# Neural-network predictions for real and hypothetical materials

We ran ML-r²SCAN on CuNi6S8 (P-6m2) and found that its ε′(633 nm) is 0.0.
We ran ML-r²SCAN on RuWMn₂ intermetallic (P4/mmm) and found that its ε′(633 nm) is 2.6.
We ran ML-r²SCAN on SrLa₃Si₄Ag₂Sn₄Mo₆ (Cm) and found that its ε′(633 nm) is 8.7.
We ran ML-r²SCAN on LaGe₇Zn₅ (Imm2) and found that its ε′(633 nm) is -7.9.
We ran ML-r²SCAN on YZrZnGa intermetallic (Cmcm) and found that its ε′(633 nm) is -0.1.
When ScSnSrCu intermetallic (F-43m) is calculated with ML-r²SCAN, the ε′(633 nm) is 3.5.
We ran ML-r²SCAN on CaIn₅Ni₂Te₂Au₄ (Immm) and found that its ε′(633 nm) is -3.6.
When BaTiGeAl2 (Imm2) is calculated with ML-r²SCAN, the ε′(633 nm) is 5.6.